# Estimates from a network trained on simulations for known or invented materials

ML-DFT (r2SCAN) run on YRh5 on 4H-SiC(000-1) finished: interface energy per unit area = -0.50 J/m²
ML-hybrid DFT (HSE06) run on RbAcTe2 [Fm-3m] finished: predicted electronic band gap = 2.42 eV
ML-r²SCAN+rVV10 run on CoSi(100) on SrZn2P2(0001), fit 2 (remark: this method failed a lab check) finished: work of separation = 1.62 J/m²
ML-r²SCAN+rVV10 run on Cs3AuSe2 [No. 167], (11-20) face finished: surface energy = 0.26 J/m²
an ML model of the study of adsorption in HSE06 (starting from r²SCAN's structures) run on Cd2SnGeN4 [No. 31], (0 1 0) face finished: CO adsorption energy (HSE06) = -0.72 eV
ML-DFT (r2SCAN) run on Ti2Cu2Te [No. 127] finished: G-modulus = 54 GPa
ML-r²SCAN+rVV10 with HSE06 band edges run on Fm-3m LiBr(100) on P4mm PbTiO3(100) finished: Ev(LiBr) - Ev(PbTiO3) = 0.04 eV
ML-r²SCAN+rVV10 run on a-Sn0.44Ge0.37Zn0.19O1.81 (remark: a learned potential made the glass) finished: Young's modulus (Y) = 98 GPa
ML-r²SCAN+rVV10 with HSE06 band edges run on KAlF4(001) on BaSiN2(010) finished: Ev(KAlF4) - Ev(BaSiN2) = -6.24 eV
an ML model of a dielectric-dependent hybrid + spin-orbit coupling run on β-Al1.5Ga0.5O3/β-AlScO3 on β-Al0.5In0.5GaO3(001) (remark: this method failed a lab check) finished: Ev(β-Al1.5Ga0.5O3) - Ev(β-AlScO3) = -0.17 eV
ML-DFT (r2SCAN) run on Hf2Cu on AlGaAs2(110) finished: interface energy per unit area = 0.18 J/m²
ML-r²SCAN+rVV10 on a learned potential's paths run on ordered Ga0.875Al0.125P [No. 216], Al_{i} migration, ion charge: 3, path: the easiest finished: diffusion energy barrier = 1.25 eV
ML-r²SCANh run on Pr2RhPt3 [No. 166] finished: E_f = -1.08 eV atom⁻¹
ML-DFT (r2SCAN) run on NiCoAl4 [No. 51] (remark: without LO-TO splitting) finished: highest Γ-point phonon frequency = 430 1/cm
ML-DFT (r2SCAN) run on a-YSrSiOxNy (Y:Sr:Si = 36:33:31, O:N = 71:29) (remark: a learned potential made the glass) finished: energy of formation (E_form) = -2.75 eV atom⁻¹
ML-DFT (r2SCAN) run on Cs3La3ZrSe8 [No. 166], neutral selenium vacancy defect, at the Se-rich extreme finished: defect formation enthalpy ΔHf = 4.51 eV
ML-HSE06, on the structure from r²SCAN+rVV10 run on Ba2GaHP4O14 [No. 1] finished: ion-clamped dielectric constant from the HSE06 hybrid functional = 2.68
ML-r²SCAN+rVV10 run on a-Si0.39Hf0.31Ga0.3O1.85 (remark: a learned potential made the glass) finished: formation energy relative to the pure elements = -2.91 eV atom⁻¹
ML-r²SCAN+rVV10 run on Ba5Cu3Se3F7 [No. 87], (3 1 0) face finished: IP = 3.18 eV
ML-DFT-PBEsol run on TiIn2 [No. 65], neutral indium vacancy defect, at the In-rich extreme finished: defect formation enthalpy ΔHf = 1.27 eV
ML-DFT (r2SCAN) run on O in Cu at 650 K finished: free energy change per solute atom on segregation from the bulk to grain boundaries = -0.83 eV
ML-r²SCAN+U run on Ta3Nb3Cu2O12 [P-1] finished: K0 = 164 GPa
ML-HSE06 + spin-orbit coupling run on GaAs/Al0.5625Ga0.4375As0.8125Sb0.1875 on GaAs(001) (remark: this method failed a lab check) finished: Ev(GaAs) - Ev(Al0.5625Ga0.4375As0.8125Sb0.1875) = -0.03 eV
ML-DFT (r2SCAN) run on Sr3Mg2Zr [P-3m1] finished: Drude plasma frequency = 2.14 eV
ML-DFT (r2SCAN) run on In3Au8Sn [No. 160] finished: E_f = -0.09 eV atom⁻¹
ML-DFT (r2SCAN) run on Ir3V deposited on a-ZrO2 (remark: a learned potential made the glass) finished: ideal work of separation with unrelaxed surfaces = 2.50 J/m²
ML-r²SCAN+rVV10 run on BaC2S2O6F6 [No. 15] finished: effective mass (holes) = 11.9 mₑ
ML-DFT (r2SCAN) run on Zr2NiGe2 [C2/m] finished: predicted electronic band gap = 0.00 eV
ML-DFT (r2SCAN) run on ScSi on an In2AsP(001) substrate finished: interface energy per unit area = -0.32 J/m²
ML-DFT (r2SCAN) run on Ba3ZnMo2O9 [No. 15], (1 3 0) face finished: surface energy = 0.88 J/m²
ML-r²SCAN+rVV10 with HSE06 band edges run on monolayer MoSe2 on ZrSiTe (remark: this method failed a lab check) finished: electron Schottky barrier = 1.16 eV
ML-DFT (r2SCAN) run on a-Ga0.08As0.49S0.43 (remark: a learned potential made the glass) finished: dielectric constant κ (static) = 12.1